Surrogate-model predictions

- Co(0001) in contact with SrMoO4(001) (scheelite type): surrogate r2SCAN+rVV10 (remark: this method failed a lab check: a work of adhesion's change between two substrates) interfacial cleavage energy 0.97 J m⁻²
- Pm-3m Ti3AlN(100) on Fm-3m Cu(111): surrogate r2SCAN+rVV10 work of separation (WoS) 3.2 J m⁻²
- Pm-3m SrMg(111) on P21/m HfTe3(001): surrogate r2SCAN+rVV10 work of separation (WoS) 1.35 J m⁻²
- Re(0001) in contact with C(110) (diamond structure): surrogate r2SCAN+rVV10 (remark: this method failed its lab check) interfacial cleavage energy 5.39 J m⁻²
- film of Dy(0001) on Cr3C(011): surrogate r2SCAN+rVV10 work of separation (WoS) 3.74 J m⁻²
- Fm-3m Ni(111) on Fm-3m Cs2TeCl6(100): surrogate r2SCAN+rVV10 (remark: this method failed a lab check: work of separation) work of separation (WoS) 0.36 J m⁻²
- film of MoB2(10-14) on LaScO3(001): surrogate r2SCAN+rVV10 (remark: this method failed a lab check: work of separation) work of separation (WoS) 2.03 J m⁻²
- Fm-3m HoTe(100) on P41212 Ti5Si4(001): surrogate r2SCAN+rVV10 work of separation (WoS) 1.69 J m⁻²
- film of Pt(110) on Ag(111): surrogate r2SCAN+rVV10 work of separation (WoS) 2.93 J m⁻²
- film of BiOBr(001) on Cu2ZnSnSe4(100): surrogate r2SCAN+rVV10 work of separation (WoS) 0.26 J m⁻²
- film of Ti5Si3(10-11) on SrCuAs(11-20): surrogate r2SCAN+rVV10 (remark: this method failed a lab check: work of separation) work of separation (WoS) 1.86 J m⁻²
- film of Ba2OTe(001) on KH(100): surrogate r2SCAN+rVV10 work of separation (WoS) 0.24 J m⁻²
- film of TiTc(100) on Ta2C(0001): surrogate r2SCAN+rVV10 work of separation (WoS) 5.6 J m⁻²
- film of BaSnO3(100) on K3OI(100): surrogate r2SCAN+rVV10 work of separation (WoS) 2.09 J m⁻²
- film of Mg2NF(001) on tetragonal ZrO2(001): surrogate r2SCAN+rVV10 work of separation (WoS) 0.95 J m⁻²
- film of ZrTe2(0001) on SrS2(112): surrogate r2SCAN+rVV10 (remark: this method failed a lab check: work of separation) work of separation (WoS) 0.39 J m⁻²